Rough figures, taken from calculations and perturbed at random.

The vacancy formation energy that approximate r2SCAN meta-GGA assigns to Vac_Pt-mediated Pd_Pt diffusion in Pt is about 1.13 eV.
In the case of Vac_W-mediated Ti_W diffusion in W, the vacancy formation energy from approximate r2SCAN meta-GGA is 3.67 eV.
For Vac_W-mediated Ti_W diffusion in W, the vacancy formation energy at the approximate r2SCAN meta-GGA level of theory is about 3.84 eV.
According to approximate r2SCAN meta-GGA, the vacancy formation energy for Vac_Au-mediated Nb_Au diffusion in Au equals about 0.19 eV.
